A fitted model's guesses for known or invented materials:

(Sc2O3)0.563(SiO2)0.319(Y2O3)0.118 glass by ML-r²SCAN (remark: a learned potential made the glass) => estimated E_gap (incl. tail states) 4.21 eV
W58Ca42 glass (at.%) by ML-r²SCAN (remark: a learned potential made the glass) => formation energy per atom 0.46 eV atom⁻¹
In6RuBa (space group Immm), (011) slab by ML-r²SCAN => E_vac − E_F 3.11 eV
Zn2MgSe3 (space group Imm2), (121) slab by ML-r²SCAN => surface energy per unit area 0.48 J/m2
cubic PbTe (100)/orthorhombic CoAsS (010) by ML-r2SCAN+rVV10 with HSE06 band edges => valence band offset ΔE_v (positive if lower in CoAsS) 0.61 eV
cubic SrTe (100)/cubic InP (100), fit 2 by ML-r2SCAN+rVV10 with HSE06 band edges => valence band offset ΔE_v (positive if lower in InP) -0.30 eV
Pd3Ni/a-Al2O3, with 7 interfacial O atoms per nm² by ML-r²SCAN (remark: a learned potential made the glass) => unrelaxed W_sep 1.84 J/m2
Au2PtSc14Hf2La5 (space group Pbam) by ML-r²SCAN => E_form -0.24 eV atom⁻¹
Al2EuSe4 (space group Cccm), at 300 K by ML-r²SCAN => lattice thermal conductivity κ_pure of isotopically pure material 2.42 W/mK
MoMgF5 (space group C2/c) by ML-r2SCAN+U => m_e* 1.60 mₑ
NiCo2FeSe6 (space group R3) by ML-r²SCAN => estimated band gap 0.00 eV
tungsten (space group Im-3m), isolated Y impurity by ML-r²SCAN => enthalpy of dissolution of the solute from its elemental form 2.49 eV